Machine-learning estimates, not calculations

rutile SnO2, first-neighbour pair formed by Ca substituting for Sn and the N-on-O substitution by ML-predicted HSE06 => binding energy with the Fermi level at mid-gap 1.52 eV
monoclinic ZrO2, strontium substituting for zirconium next to tungsten in place of one zirconium atom by estimated HSE06 => binding energy (positive if they attract) (Sr_Zr(0) + W_Zr(+2) + h⁺ → Sr_Zr–W_Zr(+3)) 0.42 eV
rhombohedral LaAlO3, Ca on La's site next to Cd on Al's site by ML-predicted HSE06 => pair binding energy at total charge +2 0.43 eV
diamond, interstitial C atom and F at an interstitial site on neighbouring sites by surrogate HSE06 => binding energy of the +1 complex 3.06 eV
β-Si3N4, interstitial Be atom and one S atom in place of a host N atom side by side by estimated HSE06 => complex binding energy for total charge -3 0.95 eV
silicon, single Al atom replacing Si with N at an interstitial site as its nearest neighbour by surrogate HSE06 => complex binding energy, Al_Si(-1) + N_i(+1) → Al_Si–N_i(0) 1.15 eV
crystalline InGaZnO4, with Ga and Zn ordered in rows, P at a Ga site beside Al replacing a Ga atom by estimated HSE06 => charge-neutral pair binding energy 0.06 eV
polar orthorhombic HfO2, interstitial Cu paired with a Cu atom at an interstitial site by ML-predicted HSE06 => binding energy (positive if they attract) (Cu_i(-3) + Cu_i(-1) → Cu_i–Cu_i(-4)) 0.53 eV
sapphire (Al2O3), substitutional Fe on the Al sublattice next to Ti at an Al site by ML-estimated HSE06 => energy lowering upon pairing, Fe_Al(-1) + Ti_Al(0) → Fe_Al–Ti_Al(-1) 0.32 eV
bulk hexagonal BN, interstitial Ni adjacent to one Ti atom in place of a host B atom by ML-HSE06 => defect-pair binding energy for Ti_B(-1) + Ni_i(0) → Ti_B–Ni_i(-1) 1.54 eV
germanium, single C atom replacing Ge in the first coordination shell of substitutional Pt on the Ge site by ML-HSE06 => Fermi-level-dependent binding energy at the conduction band's bottom 0.32 eV
bixbyite In2O3, titanium in place of one indium atom paired with an extra, interstitial chromium atom by ML-estimated HSE06 => pair binding energy for a Fermi level at mid-gap -0.49 eV
ZB GaAs, S on As's site next to Ti on Ga's site by estimated HSE06 => energy lowering upon pairing, S_As(+1) + Ti_Ga(0) → S_As–Ti_Ga(+1) 0.19 eV
zinc-blende GaSb, Mg on Ga's site next to interstitial Ga by ML-estimated HSE06 => binding energy for E_F pinned at the conduction band's bottom 0.5 eV
rutile GeO2 in P42/mnm, nearest-neighbor pair of an O atom at an interstitial site and Lu in place of one Ge atom by ML-predicted HSE06 => charge-conserving binding energy for Lu_Ge(-1) + O_i(+1) → Lu_Ge–O_i(0) 1.13 eV
beta-Ga2O3 in C2/m, Al on Ga's site next to interstitial N by ML-predicted HSE06 => association energy for Al_Ga(0) + N_i(+2) + h⁺ → Al_Ga–N_i(+3) 0.03 eV
zinc-blende ZnS, nearest-neighbor pair of an extra, interstitial oxygen atom and a chlorine atom at an interstitial site by ML-HSE06 => binding energy (positive if they attract) (Cl_i(-1) + O_i(0) → Cl_i–O_i(-1)) 0.63 eV
wurtzite AlN, nearest-neighbor pair of a Ti_Al substitution and phosphorus at a nitrogen site by ML-estimated HSE06 => reaction energy gain for P_N(+2) + Ti_Al(+1) → P_N–Ti_Al(+3) -0.77 eV
MgO in Fm-3m, nearest-neighbour configuration of Cl at an interstitial site and a single Se atom replacing O by estimated HSE06 => pair binding energy at total charge -1 0.41 eV
4H-SiC in P63mc, Ga on C's site next to Ti on Si's site by estimated HSE06 => binding energy (attraction positive) for Ga_C(+2) + Ti_Si(0) → Ga_C–Ti_Si(+2) 0.76 eV
C-type Sc2O3, V_Sc-Co_i pair by surrogate HSE06 => pair binding energy at total charge -2 2.03 eV
ZnTe in F-43m, C_Zn-O_Te pair by ML-HSE06 => binding energy associated with C_Zn(0) + O_Te(0) → C_Zn–O_Te(0) 0.65 eV
wurtzite GaN, F interstitial next to the V_N defect by estimated HSE06 => binding energy at E_F = the valence band's top 1.79 eV
α-quartz SiO2 in P3221, interstitial N as a nearest neighbour of one Nb atom in place of a host Si atom by ML-HSE06 => binding energy (positive if they attract) (Nb_Si(0) + N_i(-1) → Nb_Si–N_i(-1)) 1.04 eV
hexagonal La2O3, Fe atom occupying a La site paired with Sn in place of one La atom by surrogate HSE06 => charge-conserving binding energy for Fe_La(0) + Sn_La(+1) → Fe_La–Sn_La(+1) 0.21 eV
zinc-blende InP, complex of a Mg_In substitution and a Co interstitial by ML-HSE06 => binding energy of the neutral pair 1.87 eV
Hf0.5Zr0.5O2 in hafnia's polar orthorhombic form, with Hf and Zr in alternate (001) planes, complex of a nitrogen atom occupying an oxygen site and substitutional zirconium on the hafnium sublattice by ML-estimated HSE06 => binding energy (positive if they attract) (N_O(-1) + Zr_Hf(0) → N_O–Zr_Hf(-1)) 0.06 eV
bulk 2H-MoS2, Al on Mo's site next to Re on Mo's site by estimated HSE06 => binding energy associated with Al_Mo(-2) + Re_Mo(+1) → Al_Mo–Re_Mo(-1) 0.85 eV
SiGe, ordered as zinc blende (the real alloy is random), nearest-neighbor pair of a Co_i interstitial and a missing Ge atom by ML-predicted HSE06 => complex binding energy for total charge +1 1.07 eV
In0.5Ga0.5As, with In and Ga in alternate (001) planes (the real alloy is mostly random), Ca_In-V_In complex by ML-estimated HSE06 => equilibrium binding energy at mid-gap 0.21 eV
zinc-blende ZnSe, substitutional Lu on the Zn sublattice next to an extra, interstitial K atom by ML-estimated HSE06 => binding energy with pair and constituents neutral -0.17 eV
bulk 2H-WS2, substitutional Ta on the W site with an interstitial Cu atom as its nearest neighbour by estimated HSE06 => binding energy with pair and constituents neutral 1.89 eV